Estimated by a model fitted to DFT

Within surrogate HSE06, the complex formed by P-site S and Ga-site Al in zincblende gallium phosphide (F-43m) is found to have a binding energy for Al_Ga^× + S_P^• -> (Al_Ga–S_P)^• (> 0 is attractive) of 0.07 eV.
Within surrogate HSE06, the complex formed by In-site Mn and In-site Be in zincblende indium phosphide (F-43m) is found to have a binding energy for Be_In′ + Mn_In^• -> (Be_In–Mn_In)^× (> 0 is attractive) of 0.3 eV.
The complex formed by an interstitial Cl atom and Al-site Mn in wurtzite aluminum nitride was studied in estimated HSE06, where its binding energy for p-type limit, E_F = E_v (> 0 is attractive) equals -0.61 eV.
Within estimated HSE06, Si on La's site next to interstitial vanadium (V, which isn't a vacancy) in hexagonal La2O3 (P-3m1) is found to have a binding energy for Si_La^• + vanadium_i^• -> (Si_La–vanadium_i)^•• (> 0 is attractive) of 0.99 eV.
Mn on W's site next to Nb on W's site in 2H-WS2 (P63/mmc) was studied in ML-HSE06, where its binding energy for Mn_W^× + Nb_W′ -> (Mn_W–Nb_W)′ (> 0 is attractive) equals -0.07 eV.
The complex formed by Ga-site Cu and Ga-site C in alpha-gallium nitride was studied in ML-predicted HSE06, where its binding energy for C_Ga^• + Cu_Ga′′ -> (C_Ga–Cu_Ga)′ (> 0 is attractive) equals 1.32 eV.
The complex formed by C-site Te and C-site Cl in 4H-silicon carbide (P6_3mc) was studied in ML-estimated HSE06, where its binding energy for Cl_C′ + Te_C^× -> (Cl_C–Te_C)′ (> 0 is attractive) equals 0.43 eV.
Within surrogate HSE06, the complex formed by Al-site W and Al-site Re in theta-alumina is found to have a binding energy for p-type limit, E_F = E_v (> 0 is attractive) of -2.63 eV.
Within surrogate HSE06, the complex formed by an interstitial F atom and Ga-site Be in CuAu-I ordered InGaAs2 (ordered mixed crystal) is found to have a binding energy for Be_Ga′ + F_i′ -> (Be_Ga–F_i)′′ (> 0 is attractive) of -0.25 eV.
Within ML-estimated HSE06, the complex formed by an interstitial Li atom and Si-site P in zincblende SiGe (ordered mixed crystal) is found to have a binding energy for P_Si^• + Li_i^• + 2 e⁻ -> (P_Si–Li_i)^× (> 0 is attractive) of 0.15 eV.
Within ML-estimated HSE06, the complex formed by a native O interstitial and Hf-site In in monoclinic hafnium oxide (P2_1/c) is found to have a binding energy for In_Hf^× + O_i^•• -> (In_Hf–O_i)^•• (> 0 is attractive) of 0.7 eV.
The complex formed by Sb on a lattice site and Al on a lattice site in cubic diamond (carbon) was studied in ML-predicted HSE06, where its binding energy for Al_C′ + Sb_C^• -> (Al_C–Sb_C)^× (> 0 is attractive) equals -0.34 eV.
Within surrogate HSE06, Au on Si's site next to interstitial Cl in diamond cubic Si (Fd-3m) is found to have a binding energy for Au_Si′ + Cl_i^× -> (Au_Si–Cl_i)′ (> 0 is attractive) of 1.43 eV.
Within estimated HSE06, the complex formed by Y-site Nb and Y-site In in cubic yttrium oxide (Ia-3) is found to have a binding energy for neutral defects (> 0 is attractive) of 0.15 eV.
F on O's site next to Re on Ti's site in rutile TiO2 (P42/mnm) was studied in estimated HSE06, where its binding energy for Fermi level at the host's own trapped hole's level (> 0 is attractive) equals -0.2 eV.
Y on Si's site next to interstitial C in Si2N2O (Cmc21) was studied in ML-estimated HSE06, where its binding energy for p-type limit, E_F = E_v (> 0 is attractive) equals 0.77 eV.
The complex formed by Zr-site Y and Zr-site Ca in HZO (Pc) (ordered mixed crystal) was studied in ML-HSE06, where its binding energy for Ca_Zr^× + Y_Zr′ -> (Ca_Zr–Y_Zr)′ (> 0 is attractive) equals 0.26 eV.
Within surrogate HSE06, the complex formed by Si-site Ga and Si-site Ba in quartz (silica) (P3_221) is found to have a binding energy for Ba_Si^× + Ga_Si^× -> (Ba_Si–Ga_Si)^× (> 0 is attractive) of 1.96 eV.
The complex formed by Se-site P and Zn-site Li in zincblende zinc selenide was studied in estimated HSE06, where its binding energy for Li_Zn′ + P_Se^× -> (Li_Zn–P_Se)′ (> 0 is attractive) equals 0.26 eV.
The complex formed by an interstitial H atom and Zn-site Ti in zincblende zinc sulfide (F-43m) was studied in ML-HSE06, where its binding energy for Ti_Zn^• + H_i′ -> (Ti_Zn–H_i)^× (> 0 is attractive) equals 1.15 eV.
The complex formed by a vacancy on the Mo sublattice and Mo-site As in molybdenite (molybdenum disulfide) (P6_3/mmc) was studied in ML-predicted HSE06, where its binding energy for E_F = E_v + E_g/2 (> 0 is attractive) equals 0.55 eV.
The complex formed by an interstitial vanadium atom and O-site P in beta-gallium oxide was studied in ML-predicted HSE06, where its binding energy for neutral defects (> 0 is attractive) equals 2.26 eV.
Within ML-estimated HSE06, the complex formed by Zr-site Zn and Zr-site Sr in baddeleyite (zirconia) is found to have a binding energy for Sr_Zr^× + Zn_Zr^× -> (Sr_Zr–Zn_Zr)^× (> 0 is attractive) of 1.42 eV.
Within ML-HSE06, the complex formed by Ti-site Mo and Sr-site Ag in tetragonal strontium titanate is found to have a binding energy for Ag_Sr′ + Mo_Ti^× -> (Ag_Sr–Mo_Ti)′ (> 0 is attractive) of 0.03 eV.
The complex formed by an interstitial Li atom and Zn-site Sn in zinc telluride (F-43m) was studied in surrogate HSE06, where its binding energy for neutral defects (> 0 is attractive) equals 0.23 eV.
Within ML-predicted HSE06, the complex formed by B-site Ga and B-site Fe in h-boron nitride (P6_3/mmc) is found to have a binding energy for Fe_B′ + Ga_B^× -> (Fe_B–Ga_B)′ (> 0 is attractive) of 0.19 eV.
W on Ga's site next to Zr on Zn's site in InGaZnO4 (P2/m) (an ordered alloy) was studied in ML-estimated HSE06, where its binding energy for W_Ga^••• + Zr_Zn^•• -> (W_Ga–Zr_Zn)^••••• (> 0 is attractive) equals -1.49 eV.
Within ML-HSE06, the complex formed by an interstitial H atom and Ga-site Be in zincblende gallium arsenide (F-43m) is found to have a binding energy for neutral defects (> 0 is attractive) of 2.09 eV.
Within estimated HSE06, N on O's site next to Sb on Sc's site in cubic Sc2O3 (Ia-3) is found to have a binding energy for N_O^•••• + Sb_Sc^•• -> (N_O–Sb_Sc)^•••••• (> 0 is attractive) of -1.86 eV.
Within surrogate HSE06, the complex formed by B-site Hf and As-site C in zincblende boron arsenide is found to have a binding energy for neutral defects (> 0 is attractive) of 3.05 eV.
Within ML-predicted HSE06, the complex formed by Hf-site La and Hf-site B in hafnium silicate (I4_1/amd) is found to have a binding energy for p-type limit, E_F = E_v (> 0 is attractive) of 0.87 eV.
Within ML-HSE06, La on In's site next to Y on In's site in bixbyite In2O3 (Ia-3) is found to have a binding energy for Fermi level at the host's own trapped hole's level (> 0 is attractive) of 0.08 eV.